# Output of a DFT surrogate for materials that may not exist (not simulated directly)

formula; space group; case; theory; result
Ni2Fe11(010) surface; Cmc21, #36; -; ML-r2SCAN meta-GGA; r²SCAN adsorption energy of Cl -1.86 eV
Y2Ti4O11(10-1) surface; C2/c, #15; -; an ML model of the study of adsorption in HSE06 (starting from r2SCAN's structures); F adsorption energy (HSE06) 1.37 eV
LaY5N6(20-1) surface; C2/m, #12; -; ML-RPBE; DFT (RPBE) adsorption energy for H* -0.28 eV
Nb2Fe10Co4P9(131) surface; C222, #21; -; ML-RPBE; DFT (RPBE) adsorption energy for H* -0.65 eV
ZrPtPd2; Cmcm; (001) surface; ML-RPBE; E_ads of CO (RPBE) -1.16 eV
CaCo5Zn7(001) surface; Imm2, #44; -; ML-RPBE; E_ads of CO (RPBE) -1.22 eV
Ti5NiAs3; P63/mcm; (11-22) surface; an ML model of the study of adsorption in HSE06+D4 (starting from r2SCAN's structures); ΔE_ads(H2O) at the HSE06-D4 level -1.24 eV
CrNb2O6(10-10) surface; P321, #150; -; ML-RPBE; E_ads of CO (RPBE) -0.76 eV
Mg2Al8Cr6Ni3(001) surface; P-1, #2; -; ML-RPBE; DFT (RPBE) adsorption energy for O* -1.42 eV
ordered Ga0.25Al0.75As(11-20) surface; R3m, #160; -; ML-BEEF-vdW, on RPBE's structures; O adsorption energy (BEEF-vdW) 0.06 eV
Hf3CN2; P-3m1; (10-12) surface; an ML model of the study of adsorption in HSE06+D4 (starting from r2SCAN's structures); adsorption energy of hydrogen from HSE06 with the D4 dispersion correction -0.47 eV
Zr2CuGe4; Cmcm; (001) surface; an ML model of the study of adsorption in HSE06+D4 (starting from r2SCAN's structures); adsorption energy of hydrogen from HSE06 with the D4 dispersion correction -0.37 eV
ZrMoGa3(201) surface; Cmmm, #65; -; ML-RPBE; E_ads of OOH (RPBE) 2.46 eV
Mn2Cd3Fe10Co(001) surface; I4/m, #87; -; ML-RPBE; DFT (RPBE) adsorption energy for O* -0.24 eV
O4LaC2(130) surface; Cmcm, #63; -; ML-r2SCAN meta-GGA; r²SCAN adsorption energy of O 1.73 eV
CuIn2WO4(11-23) surface; R3, #146; -; an ML model of the study of adsorption in HSE06 (starting from r2SCAN's structures); N adsorption energy (HSE06) 0.34 eV
Sr2FeCoGe4(110) surface; C2/m, #12; -; an ML model of the study of adsorption in HSE06+D4 (starting from r2SCAN's structures); adsorption energy of chlorine from HSE06 with the D4 dispersion correction -2.23 eV
Ni6In7Zn7; R3m; (10-11) surface; ML-RPBE; DFT (RPBE) adsorption energy for H* -0.18 eV
MgMnGaRu(0001) surface; P63/mmc, #194; -; an ML model of the study of adsorption in HSE06 (starting from r2SCAN's structures); H adsorption energy (HSE06) -0.58 eV
La2Pt6SnB(0001) surface; R-3m, #166; -; an ML model of the study of adsorption in HSE06 (starting from r2SCAN's structures); N adsorption energy (HSE06) 0.38 eV
Zr8FeGa2(201) surface; C2/m, #12; -; an ML model of the study of adsorption in HSE06+D4 (starting from r2SCAN's structures); adsorption energy of sulfur from HSE06 with the D4 dispersion correction -3.88 eV
ordered Sr1.8Ca1.2AgPt8(001) surface; I212121, #24; -; an ML model of the study of adsorption in HSE06+D4 (starting from r2SCAN+rVV10's structures); ΔE_ads(CO) at the HSE06-D4 level -2.19 eV
AlVO4(211) surface; I-4, #82; -; an ML model of the study of adsorption in HSE06 (starting from r2SCAN's structures); energy of adsorption of HCOO from the Heyd–Scuseria–Ernzerhof (HSE06) functional -0.64 eV
Fe4Si2Mo2Ir10C(111) surface; Pm, #6; -; ML-RPBE; DFT (RPBE) adsorption energy for S* -1.99 eV
NiPdAl2(110) surface; Pmc21, #26; -; ML-r2SCAN meta-GGA; r²SCAN adsorption energy of NH3 -0.90 eV
OSb3S6(110) surface; Cmc21, #36; -; ML-RPBE; DFT (RPBE) adsorption energy for H* -0.25 eV
Mg5In(0001) surface; R32, #155; -; an ML model of the study of adsorption in HSE06 (starting from r2SCAN's structures); energy of adsorption of CO from the Heyd–Scuseria–Ernzerhof (HSE06) functional -0.43 eV
Mg3MnN(111) surface; Pm-3m, #221; -; ML-RPBE; E_ads of CO (RPBE) -1.06 eV
LaYW2N6(010) surface; Pc, #7; -; an ML model of the study of adsorption in HSE06+D4 (starting from r2SCAN+rVV10's structures); adsorption energy of sulfur from HSE06 with the D4 dispersion correction -1.06 eV
MgPt2Si(201) surface; Pnma, #62; -; ML-r2SCAN meta-GGA; r²SCAN adsorption energy of O -0.69 eV
In5O4(110) surface; I4/m, #87; -; an ML model of the study of adsorption in HSE06 (starting from r2SCAN's structures); N adsorption energy (HSE06) 1.48 eV
MgV3N4(110) surface; Pm-3m, #221; -; an ML model of the study of adsorption in HSE06 (starting from r2SCAN's structures); energy of adsorption of CO from the Heyd–Scuseria–Ernzerhof (HSE06) functional -1.11 eV